Task: estimate the ML-HSE06 result for CdGeSe3 [C222_1].
Answer: estimated band gap 2.06 eV

Q: What does ML-HSE06 give for MnSbTe [P3m1]?
A: The estimated band gap is 0.00 eV.

Q: What does ML-HSEsol give for RbCd26Se26At [R3m]?
A: The estimated band gap is 1.34 eV.

Task: estimate the ML-HSE06 result for Ho2MgHfO6 [P2_1/c] (remark: 4f levels left out).
Answer: estimated band gap 6.63 eV

Task: estimate the ML-HSE06 result for Ba2Ca2P2Te [I4/mmm].
Answer: estimated band gap 1.16 eV

Q: What does ML-HSE06 give for SrLaAuTe2Se [Cmcm]?
A: The estimated band gap is 1.50 eV.

Task: estimate the ML-HSE06 result for Ti2Te3IrPd3Rh [P4/nmm].
Answer: estimated band gap 0.00 eV

Task: estimate the ML-HSE06+D3 result for Au4Ge2HI4Br [P3m1].
Answer: estimated band gap 1.46 eV

Task: estimate the ML-HSE06 result for CuCd2GaS4 [I-42m].
Answer: estimated band gap 1.86 eV

Task: estimate the ML-HSE06 result for PdCl4 [C2/c].
Answer: estimated band gap 1.78 eV

Task: estimate the ML-HSE06 result for Rh(BrO3)3 [R-3c].
Answer: estimated band gap 3.36 eV

Task: estimate the ML-HSE06 result for CaMnO2 [Pmmn].
Answer: estimated band gap 3.83 eV

Task: estimate the ML-HSE06 result for Mo5Se14Cl2 [P2_1].
Answer: estimated band gap 1.88 eV

Q: What does ML-HSE06 give for Hg3HfS2I6 [P2_12_12_1]?
A: The estimated band gap is 2.92 eV.

Q: What does ML-HSE06 give for PdSiSe3 [Pmma]?
A: The estimated band gap is 1.52 eV.

Q: What does ML-HSE06 give for CuInAlTe4 [Fm-3m]?
A: The estimated band gap is 0.00 eV.